Estimates for ideal, clean interfaces

Crystal & Functional & Remark & Work of separation [J/m²] \\
\hline
Im-3m V(110) on R-3m Sr2NBr(10-14) & estimated r2SCAN+rVV10 & this method failed a lab check: work of separation & 1.46 \\
cubic vanadium dihydride (110) on a cubic iron(100) substrate & estimated r2SCAN+rVV10 & - & 4.08 \\